Machine-learning estimates for known or invented materials (not simulated directly)

[ML-r²SCAN] NbV2 (Fmmm): imaginary part of the dielectric function at 633 nm = 26.9
[ML-r²SCAN] ZnSnTa (C2/m): imaginary part of the dielectric function at 633 nm = 23.1
[ML-r²SCAN] NdPt2 (Fd-3m): imaginary part of the dielectric function at 633 nm = 29.2
[ML-r²SCAN] CaNi2In (Pmma): imaginary part of the dielectric function at 633 nm = 15.1
[ML-r²SCAN] Al3Si4Sn (Cmcm): imaginary part of the dielectric function at 633 nm = 29.1
[ML-r²SCAN] Sc6Zn23Ca (Fm-3m): imaginary part of the dielectric function at 633 nm = 19.8
[ML-r²SCAN] SrZrTiGa2Os (Cmm2): imaginary part of the dielectric function at 633 nm = 18.5
[ML-r²SCAN] ScPdLi (Cmcm): imaginary part of the dielectric function at 633 nm = 11.5
[ML-r2SCAN+rVV10] NaHgPtSe2 (P3m1): imaginary part of the dielectric function at 633 nm = 5.6
[ML-r²SCAN] Cu6PtTe3Ru2 (C2/m): imaginary part of the dielectric function at 633 nm = 21.7
[ML-r²SCAN] YInZn2 (P4/mmm): imaginary part of the dielectric function at 633 nm = 23.6
[ML-r²SCAN] Rh2Pd4Zn3 (C2/m): imaginary part of the dielectric function at 633 nm = 22.7
[ML-r²SCAN] La3Cu7O2 (R-3m): imaginary part of the dielectric function at 633 nm = 13.4
[ML-r²SCAN] Ta3Ni2Ge4 (C2/m): imaginary part of the dielectric function at 633 nm = 21.2
[ML-r²SCAN] AgBaIr (Pnma): imaginary part of the dielectric function at 633 nm = 17.3
[ML-r2SCAN+rVV10] Th5As4Se (Immm): imaginary part of the dielectric function at 633 nm = 2.9